A fitted model's guesses for possibly hypothetical materials (not simulated directly):

Within ML-DFT (r2SCAN), amorphous Zr-Hf-Si-O-N (cation ratio Zr:Hf:Si = 56:36:8, N/(N+O) = 0.5) (remark: a learned potential made the glass) is found to have a DC dielectric constant of 26.2.
Within ML-DFT (r2SCAN), amorphous Hf–Si–Se (20 at.% Hf, 6 at.% Si and 74 at.% Se) (remark: a learned potential made the glass) is found to have a DC dielectric constant of 12.1.
Within ML-DFT (r2SCAN), amorphous Si56B35La9 oxynitride with 21% N (remark: a learned potential made the glass) is found to have a DC dielectric constant of 6.10.
amorphous Bi0.71Pb0.22Ti0.07Ox was studied in ML-DFT (r2SCAN) (remark: a learned potential made the glass), where its DC dielectric constant equals 23.6.
Within ML-DFT (r2SCAN), amorphous La-O-N (N/(N+O) = 0.25) (remark: a learned potential made the glass) is found to have a DC dielectric constant of 27.5.
Within ML-DFT (r2SCAN), amorphous Si60N33H7 at 2.924 g/cm³ (remark: a learned potential made the glass) is found to have a DC dielectric constant of 13.9.
amorphous Zr25Te70Se5 was studied in ML-DFT (r2SCAN) (remark: a learned potential made the glass), where its DC dielectric constant equals 24.6.
amorphous Ba–H (56 at.% Ba and 44 at.% H, mass density 1.720 g cm⁻³) was studied in ML-DFT (r2SCAN) (remark: a learned potential made the glass), where its DC dielectric constant equals 13.4.
amorphous Zr-La-O-N (cation ratio Zr:La = 89:11, N/(N+O) = 0.15) was studied in ML-DFT (r2SCAN) (remark: a learned potential made the glass), where its DC dielectric constant equals 25.9.
amorphous ZnGaOx (Zn:Ga = 89:11) was studied in ML-DFT (r2SCAN) (remark: a learned potential made the glass), where its DC dielectric constant equals 12.0.
Within ML-DFT (r2SCAN), amorphous Pb0.54Mg0.37Al0.09Ox (remark: a learned potential made the glass) is found to have a DC dielectric constant of 16.1.
Within ML-DFT (r2SCAN), amorphous Ta66Cu34 oxide (remark: a learned potential made the glass) is found to have a DC dielectric constant of 18.3.
amorphous Si46Fe30Li24 oxide was studied in ML-DFT (r2SCAN) (remark: a learned potential made the glass), where its DC dielectric constant equals 7.20.
Within ML-DFT (r2SCAN), amorphous Ge-B-O-N (cation ratio Ge:B = 68:32, N/(N+O) = 0.11) (remark: a learned potential made the glass) is found to have a DC dielectric constant of 5.77.
amorphous titanium germanium silicon oxide (Ge/(Ti+Ge+Si) = 0.35, Si/(Ti+Ge+Si) = 0.24) was studied in ML-DFT (r2SCAN) (remark: a learned potential made the glass), where its DC dielectric constant equals 9.2.
Within ML-DFT (r2SCAN), amorphous Fe91H9 oxide (remark: a learned potential made the glass) is found to have a DC dielectric constant of 14.8.
Within ML-DFT (r2SCAN), amorphous Zn0.62Si0.22W0.16Ox (remark: a learned potential made the glass) is found to have a DC dielectric constant of 10.3.
amorphous As65Zn22Sn13 oxide was studied in ML-DFT (r2SCAN) (remark: a learned potential made the glass), where its DC dielectric constant equals 9.9.
Within ML-DFT (r2SCAN), amorphous Al–Si–N–H (18 at.% Al, 52 at.% Si, 21 at.% N and 9 at.% H, mass density 2.253 g cm⁻³) (remark: a learned potential made the glass) is found to have a DC dielectric constant of 12.0.
Within ML-DFT (r2SCAN), amorphous Si-Zr-O-N (cation ratio Si:Zr = 76:24, N/(N+O) = 0.35) (remark: a learned potential made the glass) is found to have a DC dielectric constant of 8.8.
amorphous Si-P-B-O-N (cation ratio Si:P:B = 79:18:3, N/(N+O) = 0.34) was studied in ML-DFT (r2SCAN) (remark: a learned potential made the glass), where its DC dielectric constant equals 5.23.
Within ML-DFT (r2SCAN), amorphous Si-La-O-N (cation ratio Si:La = 93:7, N/(N+O) = 0.51) (remark: a learned potential made the glass) is found to have a DC dielectric constant of 7.7.
amorphous Y0.4Al0.41Hf0.19Ox was studied in ML-DFT (r2SCAN) (remark: a learned potential made the glass), where its DC dielectric constant equals 14.9.
amorphous Si54Cu31Nb15 oxynitride with 40% N was studied in ML-DFT (r2SCAN) (remark: a learned potential made the glass), where its DC dielectric constant equals 10.4.